Properties predicted by machine learning for materials that may not exist

SnGeS2 (P21/m) by ML-r2SCAN with spin–orbit coupling -> r2SCAN gap with the coupling 0.9 eV
InBrF (C2/m) by ML-r2SCAN with spin–orbit coupling -> r2SCAN gap with the coupling 2.6 eV
Ge3SiTe6 (R3) by ML-r2SCAN with spin–orbit coupling -> r2SCAN gap with the coupling 0.6 eV
YInSnS4 (P21) by ML-r2SCAN with spin–orbit coupling -> r2SCAN gap with the coupling 1.2 eV
Sr2CdAsP (Fdd2) by ML-r2SCAN with spin–orbit coupling -> r2SCAN gap with the coupling 1.1 eV
CaCdI2 (R3m) by ML-r2SCAN with spin–orbit coupling -> r2SCAN gap with the coupling 2.2 eV
C14H10ClN3O3 (P1) by ML-r2SCAN with spin–orbit coupling -> r2SCAN gap with the coupling 2.5 eV
lithium magnesium fluoride Li3Mg2F7 (Cmc21) by ML-r2SCAN with spin–orbit coupling -> r2SCAN gap with the coupling 8.4 eV
Rb2Ni2CoS4 (Cmcm) by ML-r2SCAN with spin–orbit coupling -> r2SCAN gap with the coupling 0.6 eV
barium calcium aluminum fluoride BaCaAl2F10 (I4/mmm) by ML-r2SCAN with spin–orbit coupling -> r2SCAN gap with the coupling 8.3 eV
AsP3Te6 (P21/m) by ML-r2SCAN with spin–orbit coupling -> r2SCAN gap with the coupling 0.2 eV
Al2Y2Sb2O9 (Pbam) by ML-r2SCAN with spin–orbit coupling -> r2SCAN gap with the coupling 3.2 eV
Sr8AsP3Cl4 (R-3m) by ML-r2SCAN with spin–orbit coupling -> r2SCAN gap with the coupling 1.7 eV
lithium actinium bismuth hydride LiAcBiH (P3m1) by ML-r2SCAN with spin–orbit coupling -> r2SCAN gap with the coupling 1.1 eV
C10H12Cl4B2Pb (C2/m) by ML-r2SCAN with spin–orbit coupling -> r2SCAN gap with the coupling 3.3 eV
LiH13C12O4F3 (C2) by ML-r2SCAN with spin–orbit coupling -> r2SCAN gap with the coupling 3.3 eV